Surrogate-model predictions

1. baddeleyite-type HfO<sub>2</sub>, substitutional K impurity at the Hf site next to a substitutional Y impurity at the Hf site: ML-DFT-HSE06 binding energy (positive if they attract) (between neutral defects) 0.99 eV
2. alpha-Al2O3 (space group R-3c), F on O's site next to Sn on Al's site: surrogate DFT-HSE06 binding energy (positive if they attract) (F_O(+1) + Sn_Al(+1) → F_O–Sn_Al(+2)) -0.59 eV
3. Si, substitutional Se next to a vanadium interstitial defect: ML-DFT-HSE06 binding energy (positive if they attract) (Se_Si(0) + vanadium_i(0) → Se_Si–vanadium_i(0)) 1.23 eV